Estimates, from a fitted model

# ML-estimated average atomic volume [Å³]; ML-estimated θ_D [K]; ML-estimated modulus of elasticity [GPa]; ML-estimated bulk modulus B [GPa]
CrAg₄SnS₅O₂₀, 13.30, 300, 53, 46.3
orthorhombic Li₆TlH₂S₄I₄N₂ (No. 62), 23.0, 180, 20.3, 16.9
europium iridium oxide (Eu₃Ir₅O₁₂), 12.48, 330, 164, 186
Bi2B5F21, 13.39, 260, 32.8, 19.6
KCaTeO4F, 15.10, 370, 85, 61
Lu₂H₄C₆SeBr₆O₂, 20.5, 160, 17.7, 13.4
K4LiSNO4, 17.41, 290, 33.8, 29.3
Ta₉As₇Pt, 17.32, 300, 208, 191